These notes report only estimates from a machine-learned model of what the named methods would give, not calculations or measurements. Some random noise has been added.

The estimated hybrid DFT (HSE06) number for the association energy (neutral pair from neutral constituents, positive = bound) of a vanadium interstitial defect next to a molybdenum interstitial defect in Ge is 1.59 eV.
Note on W replacing In complexed with Co replacing In in bixbyite In2O3: binding energy for neutral pair from neutral constituents (energy cost of separating the pair) with estimated hybrid DFT (HSE06) is about -0.1 eV.
With exchange and correlation described by estimated r²SCAN+rVV10, the interfacial work of separation for the Ru(0001)/TaB(111) interface with 0.60 ML of Ti (remark: this method has passed no lab check, and failed one on pairs that react) is about 5.33 J/m^2.
The estimated hybrid DFT (HSE06) data give the binding energy (separated minus paired, all defects neutral) for the Ni_W substitutional defect directly beside one As atom in place of a host W atom in ML WSe2 as 1.5 eV.
Estimated hybrid DFT (HSE06) | a nitrogen-on-fluorine substitution paired with a tin-on-calcium substitution in CaF<sub>2</sub> (Fm-3m) | pair binding energy for neutral defects (positive if bound) | about 5.7 eV
The impurity-modified work of separation for Pt(001)/NaTaO3(120) with 0.45 ML of H between film and substrate (remark: not checked against measurements), according to estimated DFT (r2SCAN), is about 0.3 J/m^2.
Based on estimated DFT (r2SCAN), the relaxed film-substrate work of separation for the Au(001)/Si-terminated CoSi(111) boundary decorated with H at a dose of 9.8e14 cm^-2 (remark: not checked against measurements) is estimated at 1.2 J/m^2.
The table lists the estimated hybrid DFT (HSE06) pair binding energy (isolated defects minus complex) for neutral pair from neutral constituents for As on C's site next to interstitial Nb in 4H-SiC (P63mc) as 0.36 eV.
